a-N$_{0.4}$W$_{0.38}$P$_{0.13}$Mo$_{0.09}$ was studied in ML-r²SCAN (remark: a learned potential made the glass), where its formation energy per atom equals -0.16 eV per atom. Within ML-r²SCAN, Ca$_2$MnAl (space group I4/mmm, #139) is found to have an E$_f$ of -0.08 eV per atom. A Li$_{i}$ center in Ga$_4$TiO$_8$ (space group C2/m, #12) was studied in ML-HSE (remark: further charges may be stable), where its E(1+/0) - E$_{VBM}$ equals 3.76 eV. Within ML-r2SCAN+rVV10, the (112) surface of Ca2AuSbO6 (space group P21/c) is found to have an ionisation energy of 6.36 eV.